These calculated values have been blurred a little, so none is exact.

The approximate DFT-r2SCAN functional places the energy of segregation per defect for a (11-22) grain boundary in Ru with vacancies at both the loose site and the tight site at about -1.49 eV.
Based on approximate DFT-r2SCAN, the ΔE_seg (bulk Ge → interface) for substitutional Sb on Ge or Si sites at the Si0.5Ge0.5/Ge(001) interface (areal density 0.78 × 10¹⁴ cm⁻²) (remark: the alloy is an ordered stand-in) is estimated at about 0.0 eV.
Estimated E_c(WSTe) - E_c(PtSSe) for WSTe on PtSSe (approximate r2SCAN+rVV10 with HSE06 band edges): about 1.24 eV.
The barrier to long-range migration in three dimensions that approximate DFT-r2SCAN assigns to B migration by the vacancy mechanism in Y2O3 (Ia-3, bixbyite, on Y's site, paired with a vacancy of Y, charge -3) is about 2.79 eV.
Note on S on N's site next to a vacancy of Ga in wurtzite GaN (P63mc) (remark: S_N–v_Ga can rearrange into a lower defect): E_bind (energy released on pairing) for neutral defects with approximate DFT-HSE06 is 4.11 eV.
The approximate DFT-HSE06 data give the metastable (0/+) charge transition level below the CBM for a defect pair of P replacing Si and N replacing C in 4H-silicon carbide as about 1.1 eV.
At the approximate HSE06 with spin–orbit coupling level, the E_v(In0.0625Ga0.9375Sb) - E_v(InAs0.875Sb0.125) for In0.0625Ga0.9375Sb/InAs0.875Sb0.125 on In0.0625Ga0.9375Sb(001) is 0.55 eV.
Based on approximate DFT-HSE06, the (3−/2−) charge transition level above the VBM for a defect pair of Ge replacing Al and Ca replacing Al in α-aluminium oxide (R-3c, rhombohedral) (remark: some electrons of Ca_Al–Ge_Al(-3) may be the host's own) is estimated at 7.72 eV.
